Please note that all values here are machine-learned estimates of the indicated method's results, not actual calculations or measurements. Some random noise has been added.

If you need the complex binding energy (sum of the two neutral formation energies minus that of the neutral pair) for the nearest-neighbour configuration of one C atom in place of a host O atom and Br at a site normally held by O in GeO2 (P3121), ML-predicted HSE06 gives about 3.84 eV.
We report the ML-predicted HSE06 pairing energy (isolated neutral defects minus neutral pair, positive if bound) for Ni at an interstitial site immediately neighbouring one H atom in place of a host Ge atom in germanium as 2.90 eV.
The ML-predicted r2SCAN functional places the relaxed work of separation (cost per unit area of detaching the film, with the impurity on the more favourable face) for a film of Ag(111) on K2NiF4-type Sr2TiO4(001) with 13.3 Cr atoms per square nanometre at the interface (remark: not checked against measurements) at about 1.2 J/m².
Q: What is the ML-predicted HSE06 binding energy (drop in energy from two distant neutral defects to one neutral pair) for the nearest-neighbour configuration of H occupying one F site and a single Ti interstitial in CaF2? A: 2.9 eV.
The value we adopt for the ML-predicted HSE06 association energy (energy released on pairing, with all species neutral) of the O vacancy and an interstitial Ag atom on neighbouring sites in monoclinic HfO2 is 2.2 eV.
For reference, the ML-predicted HSE06 interstitial trapping energy (energy before capture minus energy after, neutral charge states throughout) for a vacant site bordered by three Mg in substitutional positions in Ge (Fd-3m) with an interstitial Nb atom attached is 2.7 eV.
Property: separation energy per unit area (after relaxation, impurity kept on the side that minimizes the energy); system: A-type sesquioxide-type La2O3(0001) coated with Cr(110), with 11.2 Cr atoms per square nanometre at the boundary (remark: this method failed a lab check: a work of adhesion's change between two substrates); ML-predicted r2SCAN+rVV10 value: about 2.28 J/m².
Estimated interfacial work of separation for Cu(111) bonded to orthorhombic perovskite-type LaGaO3(100) with B impurities at 9.4e14 cm⁻² in between (remark: not checked against measurements) (ML-predicted r2SCAN): about 1.65 J/m2.
ML-predicted r2SCAN+rVV10 predicts the relaxed separation work (lower of the values for leaving the impurity on the film or on the substrate) for the CuPd(110)/MgF2(101) (rutile structure) boundary decorated with F at 7.9 atoms per nm² (remark: this method failed a lab check: a work of adhesion's change between two substrates) to be about 1.0 J/m².
